Estimates for ideal, clean interfaces

* Fm-3m Pb(100) on P63/mmc MnTe(0001): surrogate r²SCAN+rVV10 (remark: this method failed a lab check: work of separation) work of separation per unit area 0.6 J m-2
* GeAsSe(001) with a V3Sn(100) overlayer: surrogate r²SCAN+rVV10 (remark: this method failed a lab check: work of separation) work of separation per unit area 2 J m-2
* Bi(0001)/NbN(110): surrogate r²SCAN+rVV10 (remark: this method has passed no lab check, and failed one on pairs that react) interface separation energy 1.3 J m-2
* CoPt(001) with a hexagonal YSi2(10-10) overlayer: surrogate r²SCAN+rVV10 work of separation per unit area 4 J m-2
* Pb(001)/tetragonal zirconia-structured HfO2(101): surrogate r²SCAN+rVV10 (remark: this method failed a lab check: a work of adhesion's change between two substrates) interface separation energy 0.4 J m-2
* ZnIn2Se4(100) with a SnF4(001) overlayer: surrogate r²SCAN+rVV10 work of separation per unit area 0.2 J m-2
* Cd(0001)/V2C(110): surrogate r²SCAN+rVV10 (remark: this method has passed no lab check, and failed one on pairs that react) interface separation energy 2.3 J m-2
* BaPbO3(001) with a Ti2C(110) overlayer: surrogate r²SCAN+rVV10 (remark: this method failed a lab check: work of separation) work of separation per unit area 5.8 J m-2
* P21/m HfSe3(10-1) on Fm-3m Cs2ZrCl6(110): surrogate r²SCAN+rVV10 work of separation per unit area 0.2 J m-2
* ZrRh3(100) with a LaCuO3(01-12) overlayer: surrogate r²SCAN+rVV10 work of separation per unit area 6 J m-2
* Ag(100) with an Ag2F(01-11) overlayer: surrogate r²SCAN+rVV10 work of separation per unit area 1.7 J m-2
* Cd(0001) on Hf-ended SrHfO3(010) (orthorhombic perovskite structure): surrogate r²SCAN+rVV10 (remark: this method failed a lab check: a work of adhesion's change between two substrates) interface separation energy 0.7 J m-2
* SrMg(111) with a TbZn(100) overlayer: surrogate r²SCAN+rVV10 work of separation per unit area 1.6 J m-2
* SrNbO3(100) with a Pd3Te2(010) overlayer: surrogate r²SCAN+rVV10 work of separation per unit area 1.9 J m-2
* Ag2BaGeS4(100) with a HfB2(11-20) overlayer: surrogate r²SCAN+rVV10 (remark: this method failed a lab check: work of separation) work of separation per unit area 1.8 J m-2
* YZn(111) with a Ru(0001) overlayer: surrogate r²SCAN+rVV10 work of separation per unit area 3.6 J m-2
* rhombohedral Ga2O3(0001) with a Ca3VN3(010) overlayer: surrogate r²SCAN+rVV10 work of separation per unit area 2.4 J m-2
* GaSe(0001) (P6_3/mmc) with a Ca2SnO4(010) overlayer: surrogate r²SCAN+rVV10 work of separation per unit area 0.4 J m-2
* CaWO4(001) with an InTe(111) overlayer: surrogate r²SCAN+rVV10 (remark: this method failed a lab check: work of separation) work of separation per unit area 0.4 J m-2
* Zr5Si3(0001) with a ZrGe(001) overlayer: surrogate r²SCAN+rVV10 work of separation per unit area 3.2 J m-2
* SiC(110) (F-43m) with a CuGaO2(01-12) overlayer: surrogate r²SCAN+rVV10 work of separation per unit area 2.1 J m-2
* RbHoS2(0001) with a PdTe(10-11) overlayer: surrogate r²SCAN+rVV10 (remark: this method failed a lab check: work of separation) work of separation per unit area 0.4 J m-2
* SrPo(100) with a Cu(100) overlayer: surrogate r²SCAN+rVV10 (remark: this method failed a lab check: work of separation) work of separation per unit area 1.1 J m-2
* cubic PbTiO3(100) with a Ba2PdF6(100) overlayer: surrogate r²SCAN+rVV10 work of separation per unit area 1.5 J m-2
* VRh3(111) with a Na(110) overlayer: surrogate r²SCAN+rVV10 work of separation per unit area 1.6 J m-2
* P4/mmm MnPd(101) on Pnma BaCu2S2(100): surrogate r²SCAN+rVV10 (remark: this method failed a lab check: work of separation) work of separation per unit area 2.2 J m-2
* RbLuS2(0001) with an YB4(110) overlayer: surrogate r²SCAN+rVV10 (remark: this method failed a lab check: work of separation) work of separation per unit area 0.7 J m-2
* Sm2O2S(0001) with a BiI3(0001) overlayer: surrogate r²SCAN+rVV10 work of separation per unit area 0.3 J m-2
* PtP2(100) with a Na(100) overlayer: surrogate r²SCAN+rVV10 (remark: this method failed a lab check: work of separation) work of separation per unit area 1.5 J m-2
* ZrCl2(0001) with a Ba3SnO(100) overlayer: surrogate r²SCAN+rVV10 (remark: this method failed a lab check: work of separation) work of separation per unit area 0.6 J m-2
* Ca(111)/YB2(10−11): surrogate r²SCAN+rVV10 (remark: this method has passed no lab check, and failed one on pairs that react) interface separation energy 1.6 J m-2
* Pt(111)/Al-terminated Ta2AlC(0001): surrogate r²SCAN+rVV10 (remark: this method has passed no lab check, and failed one on pairs that react) interface separation energy 5.1 J m-2